Estimated by a model fitted to DFT

| Formula | Space group | System | Method | Remark | Result |
|---|---|---|---|---|---|
| diamond cubic Si | Fd3̄m | Cu–S complex (Cuᵢ–S_{Si}) | ML-predicted HSE06 | - | pair binding energy for neutral defects (energy cost of separating the pair) 1.14 eV |
| rutile TiO2 | P42/mnm | B on Ti's site next to Hf on Ti's site | surrogate HSE06 | - | pair binding energy for neutral defects (energy cost of separating the pair) 0.09 eV |
| sinoite (Si₂N₂O) | - | vacancy–Ti complex (V_{O}–Ti_{Si}) | surrogate HSE06 | - | pair binding energy for (Ti_{Si}–V_{O})× from Ti_{Si}× + V_{O}× (energy cost of separating the pair) 0.85 eV |
| wurtzite AlN | P6₃mc | W–Mg complex (W_{Al}–Mg_{Al}) | ML-HSE06 | shallow levels aren't counted | ε(-1/-2) − E_v 5.41 eV |
| 4H-SiC | - | Ti–Co complex (Ti_{Si}–Co_{C}) | ML-estimated HSE06 | shallow levels aren't counted | ε(+1/0) − E_v 1.25 eV |
| wurtzite ZnO | P63mc | N on O's site next to interstitial vanadium (V, which isn't a vacancy) | estimated HSE06 | - | pair binding energy for (N_{O}–vanadiumᵢ)• from N_{O}′ + vanadiumᵢ•• (energy cost of separating the pair) 1.66 eV |
| rutile GeO₂ | - | interstitial B diffusion, q=+3 | ML-HSE06 | - | migration barrier 0.99 eV |
| tetragonal SrTiO3 | I4/mcm | Ge on Ti's site next to interstitial Ni | estimated HSE06 | - | pair binding energy for (Ge_{Ti}–Niᵢ)•• from Ge_{Ti}× + Niᵢ•• (energy cost of separating the pair) 0.08 eV |
| hexagonal La₂O₃ | P3̄m1 | W–Sr complex (W_{La}–Sr_{La}) | ML-HSE06 | shallow levels aren't counted | ε(+1/0) − E_v 3.1 eV |
| bulk 2H-WS₂ | - | interstitial As diffusion, q=0 | ML-predicted HSE06 | - | migration barrier 0.75 eV |
| HfZrO4 | Pc | interstitial Li next to interstitial O, an ordered alloy | ML-predicted HSE06 | - | pair binding energy for (Liᵢ–Oᵢ)′′′ from Liᵢ′ + Oᵢ′′ (energy cost of separating the pair) 0.4 eV |
| β-Ga₂O₃ | - | C–Ca complex (Cᵢ–Ca_{Ga}) | estimated HSE06 | - | pair binding energy for Fermi energy at the conduction band edge (energy cost of separating the pair) 0.4 eV |
| zinc-blende ZnSe | - | Zn-vacancy-assisted migration of Zn-site Ta, q=-2 | surrogate r2SCAN | - | migration barrier 1.71 eV |
| MgO | Fm-3m | In on Mg's site next to a vacancy of O | ML-estimated HSE06 | - | pair binding energy for (In_{Mg}–V_{O})× from In_{Mg}× + V_{O}× (energy cost of separating the pair) 1.44 eV |
| hafnon (HfSiO₄) | - | Fe–S complex (Feᵢ–S_{O}) | surrogate HSE06 | shallow levels aren't counted | ε(+2/+1) − E_v 2.93 eV |
| Cu₂O | Pn3̄m | Mn–Cl complex (Mnᵢ–Cl_{O}) | ML-predicted HSE06 | - | pair binding energy for Fermi energy at the conduction band edge (energy cost of separating the pair) 0.27 eV |